Compound	Symmetry	System	Functional	Remark	Result
BaTiO3/NaSbO3 heterojunction grown on BiAl0.25Sc0.75O3(001)	-	-	an ML model of a dielectric-dependent hybrid + spin-orbit coupling	this method failed a lab check	electron barrier from the first layer into the second -1.02 eV
neodymium potassium oxide Nd2KO4	I4/mmm	-	ML-DFT (r2SCAN)	4f levels left out	predicted band gap 0.00 eV
InZn3S4	P63mc	at 300 K	ML-r²SCAN+rVV10	-	isotopically pure lattice thermal conductivity 11.1 W/(m K)
C36H22F10	P-1	-	ML-r²SCAN+rVV10	-	mean electron effective mass 5.8 m_e
Ni51Nb42W7 glass	-	-	ML-DFT (r2SCAN)	a learned potential made the glass	formation energy -0.02 eV/atom
lithium cesium mercury arsenide Li2Cs2HgAs2	R-3m	-	ML-r²SCAN+rVV10	-	hole mass 0.97 m_e
C14H10IP	P2_1	-	ML-r²SCAN+rVV10	-	mean electron effective mass 4.7 m_e
Sm2GeBiSbO9	P312	-	ML-r²SCAN, quasi-harmonic to first order	-	mean linear thermal expansion at 300 K by r2SCAN 6.1 10⁻⁶/K
francium rubidium silver sulfide FrRb2Ag9S6	Pm	-	ML-DFT (r2SCAN)	-	electronic permittivity 6.45
Sm-Ir-Ga compound SmIrGa2	P3m1	-	ML-DFT (r2SCAN)	-	phonon-limited resistivity at 300 K 41.9 μΩ cm
AuPb3 deposited on 3C-SiC(110)	-	-	ML-r²SCAN with HSE06 band edges	this method failed a lab check	electron barrier 0.61 eV
Rb2SrSnTe4	P63/mmc	-	ML-r²SCAN+rVV10	-	hole mass 0.88 m_e
amorphous Al49Si32Zr19 oxide	-	-	ML-DFT (r2SCAN)	a learned potential made the glass	static dielectric constant 8.7
MnMgGe2F8	P2_12_12	-	ML-hybrid DFT (HSE06)	-	predicted band gap 5.29 eV
Sr-Y-Zn-Ir compound Sr13Y2ZnIr4	Amm2	-	ML-DFT (r2SCAN)	-	formation energy -0.21 eV/atom
Mo2O11N2	P1	missing oxygen atom	ML-hybrid DFT (HSE06)	further charges may be stable	transition level above valence band (+1/0) 2.14 eV
strontium calcium gallium bromide SrCaGaBr	P-3m1	-	ML-hybrid DFT (HSE06)	-	predicted band gap 0.00 eV
ScAu deposited on CdZnTe2(001)	-	-	ML-r²SCAN with HSE06 band edges	this method failed a lab check	electron barrier 0.46 eV
Ge40Sb30Se30 glass (at.%)	-	-	ML-r²SCAN+rVV10	a learned potential made the glass	formation energy 0.01 eV/atom
AlAs0.875Sb0.125/In0.875Al0.125As on In0.625Ga0.375P(001)	-	-	ML-HSE06 + spin-orbit coupling	this method failed a lab check	hole barrier from the first layer into the second -0.49 eV
lithium lead fluoride LiPb2F9	P-3c1	-	ML-DFT (r2SCAN)	-	bulk modulus 31.4 GPa
BaReNiB2	Imm2	-	ML-DFT (r2SCAN)	-	bulk modulus 100 GPa
potassium rubidium zinc sulfide KRbZnS2	C2/c	-	ML-r²SCAN+rVV10	-	shear modulus 11.7 GPa
Ti-Tc-Ni-Ga compound Ti2TcNi2Ga	P-3m1	-	ML-DFT (r2SCAN)	-	plasma frequency 2.61 eV